Neural-network predictions (not simulated directly)

compound  symmetry  system  theory  remark  result
junction between SrTi₀.₇₅Ge₀.₂₅O₃ and LaSc₀.₅Lu₀.₅O₃ on a (001) PbHf₀.₇₅Sn₀.₂₅O₃ substrate  -  -  an ML model of a dielectric-dependent hybrid+SOC  this method failed a lab check  hole barrier from the first layer into the second 0.16 eV
monolayer phosphorene on Tl(0001)  -  -  ML-r2SCAN+rVV10  -  unrelaxed work of separation 0.54 J/m²
Mg₈RhSn₂  R-3m  -  ML-r²SCAN  -  plasma frequency 4.23 eV
a-Si₀.₈₆Al₀.₁₄O₁.₉₃  -  -  an ML model of a learned potential  -  density 2.22 g/cm³
CrNb₂O₆  C2/m  -  ML-r2SCAN+U  -  mean electron effective mass 2.57 electron masses
Bi12CoO20  I23  -  ML-r2SCAN+U  -  shear modulus 31.8 GPa
Sr3Ga2O  Cmcm  (150) surface  ML-r2SCAN+rVV10  -  work function 2.64 eV
Cu2MgGeSeS3  Cm  interstitial H  ML-r2SCAN with HSE06 band edges  further charges may be stable  transition level above valence band (+1/0) 1.13 eV